Properties predicted by machine learning for known or invented materials

We ran ML-HSE06 on Y₄GeAs₂Te in Pmmm and found that its estimated band gap is 0.00 eV.
When MgGaSiAs₃ in Cc is calculated with ML-HSE06, the estimated band gap is 1.81 eV.
We ran ML-HSE06 on HfTiMoO₇ in Cmcm and found that its estimated band gap is 3.16 eV.
We ran ML-HSE06 on VCuSnH₆ in P-31c and found that its estimated band gap is 0.30 eV.
We ran ML-HSE06 on Na3AlF6 in R3 and found that its estimated band gap is 9.28 eV.
When AlSnF₇ in Imma is calculated with ML-HSE06, the estimated band gap is 6.85 eV.
We ran ML-HSE06 on Ba₃₅GeO₃₆ in P3m1 and found that its estimated band gap is 2.52 eV.
We ran ML-HSE06 on Ba₃CaLu₂Al₆O₁₆ in Fd-3m and found that its estimated band gap is 5.31 eV.
We ran ML-HSE06 on Pt₂Mg₃Cl₈ in C2/m and found that its estimated band gap is 2.37 eV.
We ran ML-HSEsol on Zn₂₉PtSn₂₄Se₆ in C2 and found that its estimated band gap is 0.03 eV.
We ran ML-GW (G0W0@r²SCAN) on Y₂RuH₅ in P4/mmm and found that its estimated band gap is 0.41 eV.
When Rb₂Ba₈TiMnSe₆S₆ in P2₁/c is calculated with ML-HSE06, the estimated band gap is 2.57 eV.
We ran ML-HSE06 on Rh₅SnTe₂ in I4/mmm and found that its estimated band gap is 0.00 eV.
When CsTl₂GeS₃ in C2/m is calculated with ML-GW (G0W0@r²SCAN), the estimated band gap is 2.86 eV.
We ran ML-HSE06 on MnSiP5 in P-1 and found that its estimated band gap is 1.13 eV.
When BaCo₂C₂ in I4/mmm is calculated with ML-HSE06, the estimated band gap is 0.00 eV.
We ran ML-HSE06 with spin-orbit coupling on CuGa₂RhS₅ in P1 and found that its estimated band gap is 1.89 eV.
When La₂O₂Se in C2/c is calculated with ML-HSE06, the estimated band gap is 3.57 eV.
When La₇Mo₇O₃₀ in R-3 is calculated with ML-HSE06, the estimated band gap is 1.29 eV.
We ran ML-HSE06 on Sc₃AgO in Imma and found that its estimated band gap is 0.00 eV.
We ran ML-HSE06 on Ba₂TiO₄ in I4/mmm and found that its estimated band gap is 3.43 eV.
When BaLaAlGe in F-43m is calculated with ML-HSE06, the estimated band gap is 0.00 eV.
When SbS₂ in C2/m is calculated with ML-HSE06, the estimated band gap is 1.65 eV.
We ran ML-HSE06 on BaRu₂Sn₂ in I4/mmm and found that its estimated band gap is 0.00 eV.